Estimates for ideal, clean interfaces

Crystal & Functional & Remark & Ideal work of separation (W_sep) [J/m2] \\
\hline
film of P6/mmm AlB2(10-11) on P2_1/m Nb2Se3(10-1) & ML-estimated r2SCAN+rVV10 & - & 0.6 \\
film of I4/mmm In(101) on P6_3/mmc PtSb(10-10) & ML-estimated r2SCAN+rVV10 & - & 1.3 \\
film of I4_1md TaP(001) on P6_3/mmc Ti3Al(10-10) & ML-estimated r2SCAN+rVV10 & - & 4.6 \\
P63/mmc WSe2(0001) on I4/mmm SnF4(001) & ML-estimated r2SCAN+rVV10 & - & 0.2 \\
film of P6_222 NbSi2(10-11) on P4/mmm FePt(101) & ML-estimated r2SCAN+rVV10 & - & 3.6 \\
film of R-3m LiPb(10-11) on P6_3/mmc RhTe(10-11) & ML-estimated r2SCAN+rVV10 & - & 1.8 \\
film of P6_3/mmc Zr(0001) on Fm-3m CaF2(110) & ML-estimated r2SCAN+rVV10 & this method failed a lab check: work of separation & 0.9 \\
Pnma MoGe2(001) on C2/m Sc2Si2O7(010) & ML-estimated r2SCAN+rVV10 & this method failed a lab check: work of separation & 1.3 \\
film of I4/mcm V5Si3(101) on Pm-3m PrCd(111) & ML-estimated r2SCAN+rVV10 & - & 2.9 \\
film of R-3m Pt3Te4(0001) on P-6m2 InSe(0001) & ML-estimated r2SCAN+rVV10 & this method failed a lab check: work of separation & 0.3 \\
film of Pm-3m NbO(100) on R-3m Ti5Al2C3(0001) & ML-estimated r2SCAN+rVV10 & - & 3.6 \\
R-3m TlSbTe2(11-20) on Pnnm OsP2(001) & ML-estimated r2SCAN+rVV10 & - & 1.1 \\
film of Fd-3m SrPd2(111) on Pm-3m PbTiO3(110) & ML-estimated r2SCAN+rVV10 & this method failed a lab check: work of separation & 1.6 \\
film of P6/mmm LaZn5(0001) on Cmcm ScGe(010) & ML-estimated r2SCAN+rVV10 & - & 2 \\
film of Pm-3m NbIr3(110) on P6_3/mmc Sr(0001) & ML-estimated r2SCAN+rVV10 & - & 3.2 \\
film of Fm-3m Ag(100) on P-4m2 Ga2AsP(001) [zincblende (100)] & ML-estimated r2SCAN+rVV10 & this method failed a lab check: work of separation & 1.3 \\